# Output of a DFT surrogate for real and hypothetical materials (not calculations)

compound; space group; method; bulk modulus B0 [GPa]
Pd₂Fe₃Co₂; C2/m; ML-DFT-r2SCAN; 179
RuCoBa₂O₆; C2/m; ML-r2SCAN+U; 122
Ba2Ca3Ti10O25; P-6; ML-DFT-r2SCAN; 147
Pd₂Zn₃Ag₂; P4₂/mnm; ML-DFT-r2SCAN; 125